Machine-learning estimates, not calculations

* monoclinic ZrO2 [P21/c], La on Zr's site next to Lu on Zr's site: surrogate HSE06 Eb for neutral pair from neutral constituents (> 0 is attractive) 1.01 eV
* 3C-SiC [F-43m], Cl on C's site next to Cl on C's site: surrogate HSE06 Eb for EF at midgap (> 0 is attractive) -1.51 eV
* zinc-blende Si0.5Ge0.5, Au incorporated on the Ge sublattice next to a Be interstitial defect, alloy in an ordered configuration: ML-HSE06 Eb for Au_Ge^{-} + Be_i^{2+} ⇌ (Au_Ge-Be_i)^{+} (> 0 is attractive) 1.26 eV
* HfSiO4 (hafnium silicate) [I41/amd], Fe incorporated on the Si sublattice next to a Hf vacancy: surrogate HSE06 Eb for Fe_Si^{-} + V_Hf^{4-} ⇌ (Fe_Si-V_Hf)^{5-} (> 0 is attractive) -0.93 eV